Output of a DFT surrogate for materials that may not exist.

Task: estimate the ML-HSE06 + SOC result for the AlP$_{0.8125}$As$_{0.1875}$/Al$_{0.5}$Ga$_{0.5}$As$_{0.6875}$P$_{0.3125}$ heterojunction, pseudomorphic on AlP(001) (remark: this method failed a lab check).
Answer: electron barrier from the first layer into the second 0.33 eV

Q: What does ML-HSE06 + SOC give for the Ge$_{0.5625}$Si$_{0.4375}$/Ge$_{0.1875}$Si$_{0.8125}$ heterojunction, pseudomorphic on Si$_{0.03}$Ge$_{0.97}$(001) (remark: this method failed a lab check)?
A: The electron barrier from the first layer into the second is -0.35 eV.

Task: estimate the ML-HSE06 + SOC result for Hg0.5Cd0.5S/Cd0.375Mg0.625S0.9375Se0.0625 on InP(001) (remark: this method failed a lab check).
Answer: electron barrier from the first layer into the second 1.36 eV

Task: estimate the ML-HSE06 + SOC result for the In$_{0.1875}$Ga$_{0.8125}$As$_{0.5}$Sb$_{0.5}$/InAs$_{0.375}$P$_{0.5}$Sb$_{0.125}$ heterojunction, pseudomorphic on GaSb(001) (remark: this method failed a lab check).
Answer: electron barrier from the first layer into the second -0.16 eV

Q: What does ML-HSE06 + SOC give for the ZnTe$_{0.625}$S$_{0.375}$/In$_{0.6875}$Al$_{0.125}$Ga$_{0.1875}$As$_{0.1875}$P$_{0.8125}$ heterojunction, pseudomorphic on InP(110) (remark: this method failed a lab check)?
A: The electron barrier from the first layer into the second is -0.47 eV.

Q: What does ML-HSE06 + SOC give for In0.5Ga0.5As/In0.5Al0.5As on Zn0.375Cd0.625Se(001) (remark: this method failed a lab check)?
A: The electron barrier from the first layer into the second is 0.51 eV.

Q: What does ML-HSE06 + SOC give for Ge/In0.1875Al0.8125As0.4375P0.5625 on GaAs(001) (remark: this method failed a lab check)?
A: The electron barrier from the first layer into the second is -0.06 eV.

Q: What does ML-HSE06 + SOC give for InP/In0.1875Al0.75Ga0.0625As0.8125Sb0.1875 on InP(001) (remark: this method failed a lab check)?
A: The electron barrier from the first layer into the second is 0.58 eV.

Q: What does ML-HSE06 + SOC give for AlSb/In0.4375Al0.5625As0.375Sb0.625 on GaAs0.875Sb0.125(001) (remark: this method failed a lab check)?
A: The electron barrier from the first layer into the second is 0.09 eV.

Task: estimate the ML-HSE06 + SOC result for the In$_{0.4375}$Ga$_{0.5625}$As$_{0.5625}$P$_{0.4375}$/In$_{0.0625}$Al$_{0.75}$Ga$_{0.1875}$As$_{0.5}$P$_{0.5}$ heterojunction, pseudomorphic on Ge(110) (remark: this method failed a lab check).
Answer: electron barrier from the first layer into the second 0.18 eV

Q: What does ML-HSE06 + SOC give for the Ge$_{0.46875}$Si$_{0.53125}$/Si$_{0.28125}$Ge$_{0.59375}$Sn$_{0.125}$ heterojunction, pseudomorphic on Si$_{0.5}$Ge$_{0.5}$(001) (remark: this method failed a lab check)?
A: The electron barrier from the first layer into the second is 0.10 eV.

Task: estimate the ML-HSE06 + SOC result for In0.4375Ga0.5625As0.5625P0.4375/GaAs0.5P0.5 on GaAs(001) (remark: this method failed a lab check).
Answer: electron barrier from the first layer into the second 0.37 eV

Q: What does ML-HSE06 + SOC give for the Ge$_{0.65625}$Si$_{0.34375}$/In$_{0.25}$Al$_{0.3125}$Ga$_{0.4375}$As heterojunction, pseudomorphic on In$_{0.25}$Al$_{0.75}$As(001) (remark: this method failed a lab check)?
A: The electron barrier from the first layer into the second is 0.25 eV.

Task: estimate the ML-HSE06 + SOC result for the GaSb$_{0.25}$As$_{0.75}$/In$_{0.0625}$Ga$_{0.9375}$As$_{0.8125}$P$_{0.1875}$ heterojunction, pseudomorphic on GaAs(001) (remark: this method failed a lab check).
Answer: electron barrier from the first layer into the second 0.00 eV

Task: estimate the ML-HSE06 + SOC result for the ZnTe$_{0.4375}$S$_{0.5625}$/GaAs heterojunction, pseudomorphic on Hg$_{0.5625}$Zn$_{0.4375}$Se(001) (remark: this method failed a lab check).
Answer: electron barrier from the first layer into the second -0.61 eV

Q: What does ML-HSE06 + SOC give for the AlSb$_{0.3125}$As$_{0.6875}$/GaSb$_{0.5}$As$_{0.5}$ heterojunction, pseudomorphic on In$_{0.3125}$Al$_{0.6875}$As$_{0.875}$Sb$_{0.125}$(001) (remark: this method failed a lab check)?
A: The electron barrier from the first layer into the second is -0.22 eV.